Estimates, from a fitted model

# ML-estimated formation enthalpy [eV/atom]; ML-estimated modulus of compression [GPa]; ML-estimated volume per atom [Å³]; ML-estimated total thermal conductivity [W/(m K)]
MgI (magnesium monoiodide), -0.97, 25.5, 29.9, 12.1
AlAu3O6, -0.86, 135, 11.99, 10.1
PrCrS3 (Pnma), -1.64, 97, 19.14, 1.77
Ag3SbO4, -0.80, 92, 14.04, 1.62
SrO3, -1.64, 70, 13.41, 1.72
Cs2AgFeCl6 (cesium silver iron chloride), -1.56, 27.0, 27.4, 0.66
Mo7C3, -0.13, 314, 12.39, 24.6
CuH6SeO7, -0.96, 32.4, 9.42, 2.06
InSI (indium sulfoiodide), -0.67, 18.8, 31.8, 1.25
Fe7W6, 0.02, 290, 13.03, 7.7
Ge4Bi2Se7 (R-3m), -0.37, 42.6, 25.1, 0.82
Dy1.77La0.23Zr2O7, -3.84, 171, 13.29, 1.65
PbHfF6, -3.37, 57, 13.61, 1.10
MgSnF6 (magnesium hexafluorostannate), -3.20, 17.0, 13.50, 6.3
SCl4 (sulfur tetrachloride) (P31c), -0.29, 7.0, 28.5, 1.24
CoGe2 (cobalt digermanide), -0.14, 143, 14.39, 33.5